1. tetragonal TiAl (101)/cubic C (100) junction: ML-r2SCAN+rVV10 (remark: this method failed a lab check) work of separation (WoS) 5.04 J m⁻²
2. cubic ScB<sub>12</sub> (111)/CaCu5-type YCo<sub>5</sub> (0001) junction: ML-r2SCAN+rVV10 (remark: this method failed a lab check) work of separation (WoS) 5.92 J m⁻²